These calculated values have been blurred a little, so none is exact

1. monoclinic HfO2 in P21/c, In on Hf's site next to S on O's site: approximate HSE06 hybrid DFT (remark: a level of In_Hf–S_O may be missing) E_bind (energy released on pairing) for In_Hf′ + S_O•••• → (In_Hf–S_O)••• 1.42 eV
2. 4H-SiC in P63mc, Ge on Si's site next to a vacancy of C: approximate HSE06 hybrid DFT E_bind (energy released on pairing) for Fermi level in the middle of the gap 0.87 eV
3. beta-gallium(III) oxide, substitutional Be impurity at the Ga site adjacent to a substitutional Hf impurity at the Ga site (BeGa–HfGa): approximate HSE06 hybrid DFT E_bind (energy released on pairing) for neutral pair from neutral constituents 3.31 eV
4. α-gallium nitride, substitutional In impurity at the Ga site adjacent to a vacant N site (InGa–VN): approximate HSE06 hybrid DFT (3+/2+) charge transition level above the VBM -0.18 eV
5. c-silicon, Pt substitutional adjacent to a Te substitutional (PtSi–TeSi): approximate HSE06 hybrid DFT E_bind (energy released on pairing) for neutral pair from neutral constituents 1.96 eV
6. diamond-cubic carbon in Fd3̄m, interstitial vanadium diffusion, q = 0, unpaired electrons: 1: approximate HSE06 hybrid DFT E_mig for 3D diffusion 1.97 eV
7. zinc-blende gallium phosphide in F4̄3m, substitutional O impurity at the P site adjacent to a vacant Ga site (OP–VGa): approximate HSE06 hybrid DFT (remark: v_Ga can rearrange into a lower defect) E_bind (energy released on pairing) for O_P• + Va_Ga′ → (O_P–Va_Ga)× 2.35 eV
8. LiTaO3 in R3c, La migration by the interstitial mechanism, rhombohedral, charge +3: approximate r2SCAN meta-GGA migration barrier in the (0 0 1) plane 4.86 eV
9. alpha-aluminum oxide in R3̄c, substitutional Ge impurity at the Al site adjacent to a vacant O site (GeAl–VO): approximate HSE06 hybrid DFT (remark: Ge_Al–v_O can rearrange into a lower defect) (+/0) charge transition level above the VBM 5.34 eV
10. baddeleyite (zirconium dioxide), substitutional Al impurity at the Zr site adjacent to a substitutional N impurity at the O site (AlZr–NO): approximate HSE06 hybrid DFT (3+/2+) charge transition level above the VBM 1.75 eV
11. zinc-blende cadmium telluride in F4̄3m, Oᵢ migration, q = -2: approximate HSE06 hybrid DFT (remark: The lowest form's or the saddle's largest moves, in the smaller cell and then in HSE06, add up to over 0.8 Å, so HSE06's value is less sure) E_mig for 3D diffusion 1.3 eV
12. hexagonal La2O3 in P-3m1, vacancy of La next to a vacancy of O: approximate HSE06 hybrid DFT (remark: the host may rearrange around v_La–v_O(+1); the host may rearrange around v_La(-1)) E_bind (energy released on pairing) for Va_La′ + Va_O•• → (Va_La–Va_O)• 1.07 eV
13. rock-salt magnesium oxide in Fm3̄m, Alᵢ migration, q = +1: approximate HSE06 hybrid DFT E_mig for 3D diffusion 1.86 eV
14. zinc-blende indium phosphide, substitutional Sn impurity at the In site adjacent to H in an interstitial position (Sn_In–Hᵢ): approximate HSE06 hybrid DFT (2+/0) charge transition level above the VBM 0.69 eV
15. alpha-quartz germania in P3₁21, substitutional P impurity at the Ge site adjacent to a substitutional Si impurity at the Ge site (PGe–SiGe): approximate HSE06 hybrid DFT E_bind (energy released on pairing) for P_Ge• + Si_Ge× → (P_Ge–Si_Ge)• 0.27 eV
16. c-boron nitride, substitutional Be impurity at the B site adjacent to a vacant N site (BeB–VN): approximate HSE06 hybrid DFT (+/0) charge transition level above the VBM 1.14 eV